- Sc3Tl (P63/mmc, no. 194), Sc–Tl antisite pair, charge: 0: ML-r2SCAN energy to exchange two nearby atoms 1.63 eV
- EuMg5 (P6/mmm), Eu and Mg on each other's sites, charge: 0: ML-r2SCAN energy to exchange two nearby atoms 1.16 eV
- Cs3GdO8V2 (P-1, no. 2), Cs–Gd antisite pair, charge: 0: ML-r2SCAN energy to exchange two nearby atoms 2.52 eV
- CoPtTi2 (P4/mmm, no. 123), Co–Pt antisite pair, charge: 0: ML-r2SCAN energy to exchange two nearby atoms 0.09 eV
- O5Sr4Zn (I4, no. 79), Sr–Zn antisite pair, charge: 0: ML-r2SCAN energy to exchange two nearby atoms 0.36 eV
- CaKO4V (Cmcm, no. 63), V–Ca antisite pair, charge: 0: ML-r2SCAN energy to exchange two nearby atoms 5.19 eV
- Cu2SiO4 (I41/amd), Cu and Si on each other's sites, charge: 0: ML-r2SCAN energy to exchange two nearby atoms 3.70 eV
- NiRh2Se4 (Fd-3m, no. 227), Ni–Rh antisite pair, charge: 0: ML-r2SCAN energy to exchange two nearby atoms 0.69 eV
- KGdP4O12 (P21), K and P on each other's sites, charge: 0: ML-r2SCAN energy to exchange two nearby atoms 6.08 eV
- NiO4Zr (P21/c, no. 14), Zr–Ni antisite pair, charge: 0: ML-r2SCAN energy to exchange two nearby atoms 1.55 eV
- ordered Ge0.5Si0.5Se2 (P3121, no. 152), Ge–Si antisite pair, charge: 0: ML-r2SCAN energy to exchange two nearby atoms 0.15 eV
- CsCl-type AlFe, Al–Fe antisite pair, charge: 0: ML-r2SCAN energy to exchange two nearby atoms 0.96 eV
- Cr3Mn2PtSe10Zn (P63/mmc, no. 194), Pt–Cr antisite pair, charge: 0: ML-r2SCAN energy to exchange two nearby atoms 1.21 eV
- CaMgSi2 (P-4), Ca and Si on each other's sites, charge: 0: ML-r2SCAN energy to exchange two nearby atoms 3.07 eV
- FrN4 (P6/mmm, no. 191), Fr–N antisite pair, charge: 0: ML-r2SCAN energy to exchange two nearby atoms 5.10 eV
- PSbTiZr (P-3m1, no. 164), Zr–P antisite pair, charge: 0: ML-r2SCAN energy to exchange two nearby atoms 5.58 eV
- LiNb3O8 (C2/c, no. 15), Li–Nb antisite pair, charge: 0: ML-r2SCAN energy to exchange two nearby atoms 1.64 eV
- Pd5Si (P6/mmm, no. 191), Pd–Si antisite pair, charge: 0: ML-r2SCAN energy to exchange two nearby atoms 1.59 eV
- Ba3Ca5 (Cmcm), Ca and Ba on each other's sites, charge: 0: ML-r2SCAN energy to exchange two nearby atoms -0.08 eV
- Al3MnSc3Si2 (P-62m, no. 189), Mn–Si antisite pair, charge: 0: ML-r2SCAN energy to exchange two nearby atoms 1.45 eV
- CuS2Tm (Pnma, no. 62), Tm–Cu antisite pair, charge: 0: ML-r²SCAN+rVV10 energy to exchange two nearby atoms 3.29 eV
- AlO3Rh (Pnma, no. 62), Al–Rh antisite pair, charge: 0: ML-r2SCAN energy to exchange two nearby atoms 1.56 eV
- YSc3C2Se2 (P3m1), Se and C on each other's sites, charge: 0: ML-r2SCAN energy to exchange two nearby atoms 2.05 eV
- In2Ru2Sb4Y3 (C2/c, no. 15), Ru–In antisite pair, charge: 0: ML-r2SCAN energy to exchange two nearby atoms 2.40 eV